Surrogate-model predictions

theta-aluminum(III) oxide, pair made of N substituting for O and Y substituting for Al
functional: surrogate HSE06
remark: shallow levels aren't counted
charge-state transition level (+2/+1) under the CBM: 5.87 eV

2H-aluminium nitride, pair made of Re substituting for Al and a Li interstitial
functional: ML-HSE06
remark: shallow levels aren't counted
charge-state transition level (+4/+3) under the CBM: 5.36 eV

wurtzite zinc monoxide, pair made of Ge substituting for Zn and Si substituting for Zn
functional: surrogate HSE06
remark: shallow levels aren't counted
charge-state transition level (+4/+2) under the CBM: 1.04 eV

β-trisilicon tetranitride (#176), pair made of Be substituting for Si and Sn substituting for Si
functional: ML-predicted HSE06
remark: shallow levels aren't counted
charge-state transition level (−1/−2) under the CBM: 4.21 eV